{"compound": "Si0.28125Ge0.71875/AlAs0.5625P0.4375 on GaAs(001)", "method": "ML-HSE06 with spin–orbit coupling", "remark": "this method failed a lab check", "valence band lineup (first layer measured from the second layer) [eV]": 1.13}